Task: estimate the ML-HSE06 result for MgBePdO4 (Amm2).
Answer: estimated bandgap energy 2.4 eV

Task: estimate the ML-r2SCAN result for monoclinic GaAgSe$_{4}$ (P2$_{1}$/m).
Answer: electronic dielectric permittivity ε$_{el}$ (r2SCAN meta-GGA) 10

Task: estimate the ML-r²SCAN+rVV10 with HSE06 band edges result for 1L ZrNCl/Re(0001) (remark: this method failed a lab check).
Answer: barrier height Φ$_{Bn}$ 0.1 eV

Q: What does ML-r2SCAN give for orthorhombic Sn$_{2}$In$_{3}$Ag (111) (Cmmm)?
A: The electron work function is 4.1 eV.

Task: estimate the ML-r2SCAN result for a solid solution of calcium in copper at a temperature of 800 K.
Answer: grain boundary segregation free energy -1.3 eV

Task: estimate the ML-r2SCAN result for cubic ScZr$_{10}$Ge$_{6}$C$_{7}$ (I2$_{1}$3).
Answer: intrinsic resistivity at 300 K 51 μΩ cm

Q: What does ML-r²SCAN on a learned potential's paths give for $\mathrm{Mg_{i}}$ migration in cubic ordered MgSe$_{0.75}$S$_{0.25}$ (P-43m) (ion charge: 2, path: the easiest)?
A: The migration energy is 0.9 eV.

Q: What does ML-r²SCAN with HSE06's shift give for amorphous Mo67Bi33 oxide (remark: a learned potential made the glass; this method failed a lab check)?
A: The estimated E$_{Tauc}$ is 3.8 eV.

Q: What does ML-HSE06 + SOC give for an AlAs$_{1-x}$Sb$_{x}$ (x = 0.875)/GaAs$_{1-x}$Sb$_{x}$ (x = 0.9375) heterostructure, strained to GaSb (001) (remark: this method failed a lab check)?
A: The barrier height for electrons going from AlAs$_{0.125}$Sb$_{0.875}$ to GaAs$_{0.0625}$Sb$_{0.9375}$ is -0.5 eV.

Q: What does ML-r2SCAN give for Ru$_{3}$Tl/a-ZrO$_{2}$ (remark: a learned potential made the glass)?
A: The work of separation W$_{sep}$ without relaxation is 0.6 J/m2.

Task: estimate the ML-r²SCAN+rVV10 result for amorphous As36Ge24Si10Te30 (remark: a learned potential made the glass).
Answer: mass per unit volume 5.0 g/cm³

Task: estimate the ML-r2SCAN result for rhombohedral ordered Rb$_{0.5}$K$_{0.5}$BF$_{4}$ (10-110) (R-3m).
Answer: surface formation energy 0.2 J/m2

Q: What does ML-RPBE give for orthorhombic ZnSnPt$_{5}$ (010) (Cmcm)?
A: The DFT-RPBE adsorption energy E$_{ads}$ of H is -0.3 eV.

Q: What does ML-r²SCANh give for hexagonal AsNb$_{3}$O$_{9}$ (P6$_{3}$22)?
A: The static dielectric constant ε$_{0}$ is 66.

Q: What does ML-r²SCAN+rVV10 give for rhombohedral boron monoarsenide (0001) (R-3m)?
A: The ionisation energy is 5.2 eV.

Task: estimate the ML-r2SCAN result for a-Ga$_{5}$P$_{9}$Se$_{86}$ (at.%) (remark: a learned potential made the glass).
Answer: DC dielectric constant 10

Q: What does ML-r²SCAN+rVV10 give for monoclinic C$_{17}$H$_{16}$ClNO (P2$_{1}$)?
A: The electron effective mass is 7 m₀.

Task: estimate the ML-r²SCAN+rVV10 result for the AsTe$_{3}$ homobilayer (remark: this method failed a lab check).
Answer: work of separation 0.39 J/m2

Q: What does ML-r²SCAN with HSE06's shift give for a-Ge$_{41}$Si$_{28}$Se$_{31}$ (at.%) (remark: a learned potential made the glass; this method failed a lab check)?
A: The estimated E$_{Tauc}$ is 0.9 eV.

Q: What does ML-HSE06 give for Ba3Y2O6 (Pbam)?
A: The estimated bandgap energy is 4.0 eV.

Q: What does ML-r²SCAN+rVV10 give for monoclinic nickel ditelluride (C2)?
A: The plasma energy is 3.3 eV.

Q: What does ML-HSE06 give for B2Si3 (Pbcn)?
A: The estimated bandgap energy is 1.1 eV.

Task: estimate the ML-r²SCAN+rVV10 result for monoclinic PbPt$_{3}$Cs$_{2}$Se$_{6}$ (C2).
Answer: bulk modulus 27 GPa

Task: estimate the ML-r2SCAN result for rhombohedral Ga$_{2}$Mg$_{2}$Sr$_{2}$Ba (R-3m).
Answer: plasma energy 1.9 eV

Q: What does ML-r2SCAN give for tetragonal InLi$_{4}$Y$_{5}$ (P4/mmm)?
A: The formation energy from the elements is -0.1 eV per atom.

Q: What does ML-r²SCAN+rVV10 with HSE06 band edges give for BaHCl(101) (P4/nmm) covered by TiS$_{3}$(001) (P2$_{1}$/m)?
A: The barrier height for holes going from TiS$_{3}$ to BaHCl is 0.5 eV.

Q: What does ML-r2SCAN give for Cu on a Ge(111) substrate?
A: The specific interfacial energy is 0.9 J/m2.

Task: estimate the ML-r²SCAN+rVV10, quasi-harmonic to first order result for orthorhombic ZnYCsTe$_{3}$ (Cmcm).
Answer: direction-averaged linear expansion coefficient α$_{L}$(300 K) computed with the r2SCAN functional 20 ppm/K

Task: estimate the ML-r2SCAN result for monoclinic NbNdC$_{2}$ (101) (P2/m).
Answer: electron work function 2.6 eV

Q: What does ML-r2SCAN give for tetragonal ordered ZnSe$_{0.2}$S$_{0.8}$ (I-4m2) (remark: without LO-TO splitting)?
A: The highest optical phonon frequency at Γ is 331 1/cm.

Q: What does ML-r²SCAN+rVV10 give for bilayer MgAs2Se6 (remark: this method failed a lab check)?
A: The work of separation is 0.27 J/m2.

Task: estimate the ML-r2SCAN result for a dilute As solute in Fe (I-43m).
Answer: ΔH$_{sol}$ (elemental solute reference) 0.0 eV